Q: What does ML-HSE06 hybrid DFT give for Na2GdMoO4(PO4) [Ibca]?
A: The estimated band gap is 5.74 eV.

Q: What does ML-HSE06 with spin-orbit coupling where it matters, averaged at 300 K, over all directions give for ZnGa2As2Te [Cmc2_1] (carriers: holes)?
A: The mean hole mass in HSE06 is 0.41 mₑ.

Q: What does ML-r2SCAN meta-GGA give for La4CoTe2 [C2/m]?
A: The phonon-limited resistivity at 300 K is 164 μΩ cm.

Task: estimate the ML-r2SCAN meta-GGA result for an isolated Hf impurity in Ru [P6_3/mmc].
Answer: heat of solution from its element -0.52 eV

Task: estimate the ML-r2SCAN+U result for Ba3Ga2O6 [Cc].
Answer: shear modulus 28.5 GPa

Q: What does ML-r2SCAN with HSE06 band edges give for O vacancy in Rb2FeP2O6 [C2/m] (remark: further charges may be stable)?
A: The transition level above valence band (+1/0) is 1.23 eV.

Task: estimate the ML-r2SCAN meta-GGA result for La2Ag12Ir3Au2 [P-31m].
Answer: formation energy -0.12 eV per atom

Task: estimate the ML-r2SCAN+rVV10 with HSE06 band edges result for monolayer MoSSe (S side down) contacted by ZrSiTe (remark: this method failed a lab check).
Answer: electron barrier 0.63 eV